Neural-network predictions for real and hypothetical materials (not calculations).

When Ge2P (Cmcm, orthorhombic) is calculated with ML-r2SCAN (remark: probably metallic, and in good metals electrons carry most of the heat), the minimum lattice thermal conductivity is 0.76 W/m-K.
When Sr12ZrGe6S30 (P3) is calculated with ML-r2SCAN, the minimum lattice thermal conductivity is 0.61 W/m-K.
We ran ML-r2SCAN on TiV4W2 (P1, triclinic) (remark: probably metallic, and in good metals electrons carry most of the heat) and found that its minimum lattice thermal conductivity is 0.9 W/m-K.
We ran ML-r2SCAN on Hf2InIr (Cmcm, orthorhombic) (remark: probably metallic, and in good metals electrons carry most of the heat) and found that its minimum lattice thermal conductivity is 0.62 W/m-K.